Crystal  Space group  Theory  Remark  Predicted energy gap [eV]
Ba3CaBe8CrN10  No. 12  ML-hybrid DFT (HSE06)  -  1.74
Hg3O2  No. 9  ML-hybrid DFT (HSE06)  -  1.79
NaNdMgWO6  No. 4  ML-hybrid DFT (HSE06)  4f levels left out  5.06
MoSb2S  P21/c  ML-hybrid DFT (HSE06)  -  0.00
Ca4HfN4  P-1  ML-HSE06+D3  -  2.30
K3In3Cl2F10  P63mc  ML-hybrid DFT (HSE06)  -  5.24
KCoZrS3  No. 11  ML-HSE06 with spin-orbit coupling  -  1.22
magnesium bichromate  No. 145  ML-hybrid DFT (HSE06)  -  3.77
BaCu2O4  No. 65  ML-HSE06+D3  -  2.80
Sr3PuScTa7O25  No. 4  ML-hybrid DFT (HSE06)  -  2.90
ordered Rb0.5Na0.5InTe2  No. 97  ML-hybrid DFT (HSE06)  -  1.65
CaThV2O8  I-4m2  ML-hybrid DFT (HSE06)  -  4.57
AlBiSe  No. 62  ML-hybrid DFT (HSE06)  -  1.42
BaAgPuTe3  No. 6  ML-GW (G0W0 from r2SCAN)  -  1.16
Ga3SbAs2  C2221  ML-HSE06 with spin-orbit coupling  -  0.92
Sc3CHSe2  No. 160  ML-hybrid DFT (HSE06)  -  0.91